Learned estimates of DFT results for materials that may not exist.

[ML-DFT (r2SCAN)] tetragonal Ga7 N17 Si3 Sr3 Y4 (I-42m): mean lattice thermal conductivity with one isotope of each element at 300 K by the Boltzmann equation in r2SCAN = 3.5 W/(m K)
[ML-DFT (r2SCAN)] triclinic Ba2 Ca1 O12 Sm2 Zr3 (P1), (1-12) surface plane: surface energy = 1.21 J/m²
[ML-DFT (r2SCAN)] ScIr on Si(110): interface energy = 0.47 J/m²
[ML-DFT (r2SCAN)] Ca3PtS2 (I4/mmm), (001) surface: surface energy = 0.39 J/m²
[ML-r2SCAN+rVV10] La(111) on InTaO4(−111) (wolframite structure) (remark: this method failed a lab check): work of separation = 2.61 J/m²
[ML-DFT (r2SCAN)] Sc2OS2 (Pm): hole mass = 0.81 m_e
[ML-r2SCAN with HSE06 band edges] hexagonal Cu1 La3 S7 Si1 (P63), Cl_S defect, at the chemical potential limit most favorable to the defect (remark: further charges may be stable): formation energy with Fermi level in mid gap = 0.42 eV
[ML-r2SCAN+rVV10] Sc(0001)/orthorhombic perovskite-structured LaGaO3(120) interface (remark: this method failed a lab check): work of separation = 3.24 J/m²
[ML-HSE06 + SOC] Al0.3125Ga0.6875As0.8125P0.1875/Hg0.5Zn0.5S0.6875Se0.3125 heterostructure, (001) orientation, at the in-plane lattice constant of GaAs (remark: this method failed a lab check): hole barrier from the first layer into the second = 0.57 eV
[ML-DFT (r2SCAN)] tetragonal In5 Pd4 Pt1 (P4/mmm), V_Pd^{×} defect, Pd-rich chemical potentials: formation energy = 0.63 eV
[ML-r2SCAN+rVV10] cubic Se4 Ta4 Te4 Zn1 (F-43m): bulk modulus = 67 GPa
[ML-r2SCAN+rVV10] amorphous B56Zr23Y21 oxynitride with 43% N (remark: a learned potential made the glass): formation energy = -2.29 eV/atom
[ML-DFT (r2SCAN)] orthorhombic Co1 In6 Ni1 (Pmn21): shear modulus = 35.8 GPa
[ML-r2SCAN with hybrid band edges] film of a-Sn0.9Ti0.1O1.22N0.52 on GaN (remark: a learned potential made the glass; this method failed a lab check): electron barrier = -0.60 eV
[ML-DFT (r2SCAN)] N2Ni3P (Pmma): formation energy = -0.15 eV per atom
[ML-DFT (r2SCAN)] monoclinic Pa1 S4 Sc1 (C2/m): electronic permittivity = 6.84